# Machine-learning estimates for materials that may not exist (not simulated directly)

tetragonal Ag2 Ga1 Zr1 (space group P4/mmm, No. 123) by ML-r2SCAN → intensity reflection coefficient at 650 nm 49.1 %
3C-Ag (100) grown on tetragonal Mo2N (001) by ML-r²SCAN+rVV10 → contact potential difference Φ(film) − Φ(substrate) 0.55 eV